# Properties predicted by machine learning for real and hypothetical materials (not simulated directly)

## Se48Ge38Te14 glass
ML-HSE results
remark: a learned potential made the glass
predicted electronic gap not counting tail states: 1.77 eV

## S62Ga38 glass
ML-HSE results
remark: a learned potential made the glass
predicted electronic gap not counting tail states: 3.02 eV